Estimated by a model fitted to DFT

ML-estimated r2SCAN+rVV10 run on Nb₄O₅ (100) [P4₂/nmc]/YSi₂ (001) [I4₁/amd] junction finished: work of separation = 2.8 J/m²
ML-estimated r2SCAN+rVV10 run on Fd-3m SrPd2(100) on Pm-3m CuAu3(110) finished: work of separation = 2.8 J/m²
ML-estimated r2SCAN+rVV10 run on ZrRu (110) [Pm3̄m]/CoSi (100) [P2₁3] junction finished: work of separation = 4.1 J/m²
ML-estimated r2SCAN+rVV10 run on P63/mmc AuSn(10-10) on P6/mmm ZrB2(10-11) finished: work of separation = 1.9 J/m²
ML-estimated r2SCAN+rVV10 run on La₂O₂Te (101) [I4/mmm]/Sm₂O₂Te (101) [I4/mmm] junction finished: work of separation = 1.7 J/m²
ML-estimated r2SCAN+rVV10 run on Tm (101̄1) [P6₃/mmc]/MgSiAs₂ (110) [I4̄2d] junction (remark: this method failed a lab check: work of separation) finished: work of separation = 2.5 J/m²
ML-estimated r2SCAN+rVV10 run on NiSb₂ (101) [Pnnm]/RbIO₃ (112̄0) [R3m] junction (remark: this method failed a lab check: work of separation) finished: work of separation = 0.4 J/m²
ML-estimated r2SCAN+rVV10 run on MgB₂ (101̄0) [P6/mmm]/Pb₃O₄ (110) [Pbam] junction (remark: this method failed a lab check: work of separation) finished: work of separation = 2.6 J/m²